1. YRu$_6$Ge$_4$ [R$\bar{3}$m, rhombohedral]: ML-r²SCAN vibrational free energy F$_{vib}$ at T = 298 K -18 meV atom⁻¹
2. LiCo$_5$Te$_8$ [F$\bar{4}$3m, cubic]: ML-r²SCAN vibrational free energy F$_{vib}$ at T = 298 K -25 meV atom⁻¹
3. CaBi(ScO$_3$)$_2$ [P1, triclinic]: ML-r²SCAN vibrational free energy F$_{vib}$ at T = 298 K 31 meV atom⁻¹
4. Na$_2$V$_2$FeGeO$_8$ [R$\bar{3}$, rhombohedral]: ML-r2SCAN+U vibrational free energy F$_{vib}$ at T = 298 K 39 meV atom⁻¹
5. Sr$_8$P$_5$Cl [I$\bar{4}$, tetragonal]: ML-r²SCAN vibrational free energy F$_{vib}$ at T = 298 K -35 meV atom⁻¹
6. Pr(OH)$_3$ [P6$_3$/m, hexagonal]: ML-r²SCAN vibrational free energy F$_{vib}$ at T = 298 K 137 meV atom⁻¹
7. CaZnOS [P6$_3$mc, hexagonal]: ML-r²SCAN vibrational free energy F$_{vib}$ at T = 298 K 9 meV atom⁻¹
8. CsPdCl3 [Ibam]: ML-r2SCAN+rVV10 vibrational free energy F$_{vib}$ at T = 298 K -47 meV atom⁻¹
9. Ca$_2$Al$_4$Si$_5$O$_{18}$ [Cccm, orthorhombic]: ML-r2SCAN+U vibrational free energy F$_{vib}$ at T = 298 K 75 meV atom⁻¹
10. PrAu3O6 [C2/m, No. 12]: ML-r²SCAN vibrational free energy F$_{vib}$ at T = 298 K 28 meV atom⁻¹
11. Ag$_4$MnSi$_2$S$_7$ [C2, monoclinic]: ML-r²SCAN vibrational free energy F$_{vib}$ at T = 298 K -19 meV atom⁻¹
12. BaZn7Pd8F48 [C2/m]: ML-r²SCAN vibrational free energy F$_{vib}$ at T = 298 K 19 meV atom⁻¹
13. Ca$_3$CuWO$_6$ [C2/c, monoclinic]: ML-r²SCAN vibrational free energy F$_{vib}$ at T = 298 K 25 meV atom⁻¹
14. PtAl$_2$Si$_2$ [P$\bar{3}$m1, trigonal]: ML-r²SCAN vibrational free energy F$_{vib}$ at T = 298 K 9 meV atom⁻¹
15. Na3AuSe2 [R-3c]: ML-r²SCAN vibrational free energy F$_{vib}$ at T = 298 K -46 meV atom⁻¹
16. Ca$_5$Cu$_5$Sn$_2$Ir$_3$ [Cm, monoclinic]: ML-r²SCAN vibrational free energy F$_{vib}$ at T = 298 K -36 meV atom⁻¹
17. Gd$_2$W$_3$O$_{12}$ [Cc, monoclinic]: ML-r²SCAN vibrational free energy F$_{vib}$ at T = 298 K 35 meV atom⁻¹
18. N$_2$O$_5$ [Cmcm, orthorhombic]: ML-r²SCAN vibrational free energy F$_{vib}$ at T = 298 K 83 meV atom⁻¹
19. Sr$_2$ZrSe$_4$ [Pbam, orthorhombic]: ML-r2SCAN+rVV10 vibrational free energy F$_{vib}$ at T = 298 K -44 meV atom⁻¹
20. Ag$_2$FeF$_5$ [P$\bar{4}$2$_1$c, tetragonal]: ML-r2SCAN+U vibrational free energy F$_{vib}$ at T = 298 K -13 meV atom⁻¹
21. SrPtTa$_2$S$_8$ [P$\bar{3}$, trigonal]: ML-r²SCAN vibrational free energy F$_{vib}$ at T = 298 K -10 meV atom⁻¹
22. Dy(OH)$_2$Br [P2$_1$/m, monoclinic]: ML-r2SCAN+rVV10 vibrational free energy F$_{vib}$ at T = 298 K 105 meV atom⁻¹
23. Bi$_3$YS$_6$ [R$\bar{3}$, rhombohedral]: ML-r2SCAN+rVV10 vibrational free energy F$_{vib}$ at T = 298 K -35 meV atom⁻¹
24. BaCo$_2$V$_2$O$_8$ [I4$_1$cd, tetragonal]: ML-r2SCAN+U vibrational free energy F$_{vib}$ at T = 298 K 38 meV atom⁻¹